Rough figures, taken from calculations and perturbed at random

We ran approximate HSE06 on a Ca–Sn defect pair (Ca_Hf–Sn_Hf) in monoclinic HfO2 (remark: some electrons of Ca_Hf–Sn_Hf(-4) may be the host's own) and found that its association energy (positive means attraction) for EF at the CBM is -0.78 eV.

We ran approximate HSE06 on a Ca–Mg defect pair (Ca_Al–Mg_Al) in α-Al2O3 (space group #167) and found that its association energy (positive means attraction) for (Ca_Al-Mg_Al)^{×} formed from Ca_Al^{×} + Mg_Al^{×} is 0.89 eV.

When Fe on Ga's site next to interstitial H in wurtzite GaN (space group P63mc) is calculated with approximate HSE06, the association energy (positive means attraction) for neutral defects is 2.2 eV.

We ran approximate HSE06 on a F–Mg defect pair (F_C–Mg_Si) in 4H-SiC and found that its association energy (positive means attraction) for (F_C-Mg_Si)′ formed from F_C^{•} + Mg_Si′′ is 3 eV.

We ran approximate HSE06 on Si on C's site next to Sn on C's site in C (space group Fd-3m) and found that its association energy (positive means attraction) for (Si_C-Sn_C)^{×} formed from Si_C^{×} + Sn_C^{×} is -3.4 eV.

When N on O's site next to interstitial Li in wurtzite ZnO (space group P63mc) is calculated with approximate HSE06, the association energy (positive means attraction) for (N_O-Li_i)^{×} formed from N_O′ + Li_i^{•} is 0.51 eV.

When a C–P defect pair (C_S–P_S) in 2H-MoS2 is calculated with approximate HSE06 (remark: C_S–P_S(-2) has its parts in two layers), the association energy (positive means attraction) for EF at the CBM is -0.15 eV.

When a Ge–Sc defect pair (Ge_Al–Sc_Al) in AlN is calculated with approximate HSE06 (remark: some electrons of Ge_Al–Sc_Al(-2) may be the host's own), the association energy (positive means attraction) for EF at the CBM is 0.3 eV.

When a N–Ta defect pair (N_O–Ta_Hf) in ordered Hf0.5Zr0.5O2 (space group #7) (ordered arrangement of the alloy atoms) is calculated with approximate HSE06 (remark: the host may rearrange around N_O–Ta_Hf(+6); N_O–Ta_Hf(+6) may not be converged; the host may rearrange around N_O(+5); N_O(+5) may not be converged), the association energy (positive means attraction) for (N_O-Ta_Hf)^{••••••} formed from N_O^{•••••} + Ta_Hf^{•} is -0.74 eV.

When Pd on Si's site next to interstitial H in diamond cubic Si (space group Fd-3m) is calculated with approximate HSE06, the association energy (positive means attraction) for (Pd_Si-H_i)^{•} formed from Pd_Si^{×} + H_i^{•} is 1.44 eV.

We ran approximate HSE06 on a Hf–Zr defect pair (Hf_Si–Zr_Si) in α-quartz SiO2 and found that its association energy (positive means attraction) for (Hf_Si-Zr_Si)^{×} formed from Hf_Si^{×} + Zr_Si^{×} is -0.16 eV.

We ran approximate HSE06 on a C–In defect pair (C_O–In_Ga) in monoclinic Ga2O3 (remark: C_O–In_Ga(+4) may not be converged) and found that its association energy (positive means attraction) for (C_O-In_Ga)^{••••} formed from C_O^{••••} + In_Ga^{×} is -0.26 eV.

When a Se–Zn defect pair (Se_As–Zn_Ga) in GaAs is calculated with approximate HSE06, the association energy (positive means attraction) for neutral defects is 2.15 eV.

When Y on Ge's site next to a vacancy of O in α-quartz GeO2 (space group P3121) is calculated with approximate HSE06 (remark: Y_Ge can rearrange into a lower defect), the association energy (positive means attraction) for neutral defects is 1.96 eV.

We ran approximate HSE06 on a N–vacancy defect pair (N_O–V_O) in anatase (TiO2) (remark: N_O–v_O(+7) may not be converged; the host may rearrange around N_O(+7); N_O(+7) may not be converged; a level of N_O–v_O may be missing) and found that its association energy (positive means attraction) for Fermi level at the host's own trapped hole's level is -2.44 eV.

We ran approximate HSE06 on Sr on La's site next to Zr on La's site in hexagonal La2O3 (space group P-3m1) (remark: the host may rearrange around Sr_La–Zr_La(+1)) and found that its association energy (positive means attraction) for (Sr_La-Zr_La)^{•} formed from Sr_La^{×} + Zr_La^{•} is 0.26 eV.

When a F–Ga defect pair (F_O–Ga_Zr) in monoclinic ZrO2 is calculated with approximate HSE06, the association energy (positive means attraction) for (F_O-Ga_Zr)^{×} formed from F_O^{•} + Ga_Zr′ is 0.45 eV.

When a Ga–Zn defect pair (Ga_Sn–Zn_Sn) in cassiterite (SnO2) is calculated with approximate HSE06 (remark: the host may rearrange around Ga_Sn–Zn_Sn(0)), the association energy (positive means attraction) for (Ga_Sn-Zn_Sn)^{×} formed from Ga_Sn^{×} + Zn_Sn^{×} is 1.31 eV.

We ran approximate HSE06 on N on P's site next to Sn on In's site in zinc-blende InP (space group F-43m) and found that its association energy (positive means attraction) for EF at midgap is -0.2 eV.

When an Al–O defect pair (Al_Si–O_N) in β-Si3N4 is calculated with approximate HSE06 (remark: the host may rearrange around Al_Si–O_N(-2); the host may rearrange around O_N(-1)), the association energy (positive means attraction) for (Al_Si-O_N)′′ formed from Al_Si′ + O_N′ is -0.26 eV.

When Ga on Sb's site next to Te on Sb's site in zinc-blende GaSb (space group F-43m) is calculated with approximate HSE06, the association energy (positive means attraction) for (Ga_Sb-Te_Sb)′ formed from Ga_Sb′′ + Te_Sb^{•} is 0.59 eV.